Estimates for ideal, clean interfaces

| compound | functional | work of interfacial separation [J m⁻²] |
|---|---|---|
| hexagonal Sc₅Ge₃ (10-10)/bcc Mo (111) interface | surrogate r2SCAN+rVV10 | 3.63 |
| cubic Co₂MnSi (111)/trigonal Ti₃O (0001) interface | surrogate r2SCAN+rVV10 | 4.82 |
| trigonal SrSb₂O₆ (10-12)/tetragonal ZrO₂ (100) interface | surrogate r2SCAN+rVV10 | 2.08 |
| hexagonal NbAu₂ (11-20)/hexagonal Cd (0001) interface | surrogate r2SCAN+rVV10 | 2.27 |